Estimates, from a fitted model

compound | ML-estimated volume resistivity [μΩ cm]
CGe2Mo2 | 71
Cr1.73Fe0.27As | 320
I4/mmm YSi2Pt2C | 90
Pd3Rh | 11
Gd2P2Ru | 150
R-3m Mn3S2Tb2 | 240
B2Co5Si | 67
BN2Zr2 | 32
InIr2Sn | 41
YFeAsO | 2700
CaFe4P12 | 310
Al2GeY | 30
Mo2RuTl | 49
CoGe2Ho2 | 130
P63/mcm HfLa3P5 | 130
Fd-3m Cr2Ni | 65